Estimates for ideal, clean interfaces

compound	method	remark	work of separation [J/m²]
R-3c LaCuO3(01-12) on R-3m Sb(0001)	ML-r2SCAN+rVV10	-	1.69
P4/nmm ZrSiSe(001) on Pm-3m LaPb3(110)	ML-r2SCAN+rVV10	-	0.83
Pd(100) covered by LaZn₅(101̄0)	ML-r2SCAN+rVV10	-	4.12
SrH₂(100) covered by Ta₅Ge₃(110)	ML-r2SCAN+rVV10	this method failed a lab check: work of separation	2.06
SnO(001) covered by PrMg₂(100)	ML-r2SCAN+rVV10	this method failed a lab check: work of separation	1.05
LaCuOSe(102) covered by Na(110)	ML-r2SCAN+rVV10	this method failed a lab check: work of separation	0.61
Cmcm ScGe2(010) on C2/m Ni3Sn4(001)	ML-r2SCAN+rVV10	-	2.06
P-3m1 Co2AlSi2(01-11) on I41/a CaWO4(001)	ML-r2SCAN+rVV10	this method failed a lab check: work of separation	0.94
P-6m2 MoP(10-10) on I4/mcm Mo5Si3(100)	ML-r2SCAN+rVV10	-	3.53
ZrSi₂(021) covered by Nb₂Se(001)	ML-r2SCAN+rVV10	-	1.19
MoP(101̄0) covered by NbAs(001)	ML-r2SCAN+rVV10	-	3.74
Ti₂O(011̄1) covered by SrPd₂(110)	ML-r2SCAN+rVV10	-	2.46
Bi(0001) covered by BaAg₅(0001)	ML-r2SCAN+rVV10	-	0.87
Au(001) deposited on Al-terminated V₂AlC(0001)	ML-r2SCAN+rVV10	this method has passed no lab check, and failed one on pairs that react	3.2
Nb₂Se₉(001) covered by RbAu(110)	ML-r2SCAN+rVV10	-	0.74
SiO₂(101) (I4̄2d) covered by Ba₃V₂O₈(0001)	ML-r2SCAN+rVV10	-	0.58
Fd-3m MgCu2(111) on P-3m1 PdTe2(0001)	ML-r2SCAN+rVV10	-	1.71
Nb₃B₄(101) covered by WC(112̄0)	ML-r2SCAN+rVV10	-	4.69
C2/m Y2Si2O7(110) on P4/nmm ThOTe(001)	ML-r2SCAN+rVV10	-	0.36
R-3m PtCoO2(11-20) on Pm-3m ZrRh3(110)	ML-r2SCAN+rVV10	-	3.2
WSe₂(0001) covered by V₂GaC(101̄0)	ML-r2SCAN+rVV10	this method failed a lab check: work of separation	0.44
CaZn₂As₂(0001) covered by Zn(0001)	ML-r2SCAN+rVV10	this method failed a lab check: work of separation	0.87
Pm-3m Ti3AlC(100) on I4/mcm W2B(211)	ML-r2SCAN+rVV10	-	4.78
Pmmn CuTe(001) on P-3m1 MgBe2N2(0001)	ML-r2SCAN+rVV10	this method failed a lab check: work of separation	0.28